Estimates for ideal, clean interfaces

Calculations on rhombohedral Bi (01-12) on orthorhombic FeAl6 (001) with estimated r2SCAN+rVV10 yield a W_sep of 1.27 J m⁻².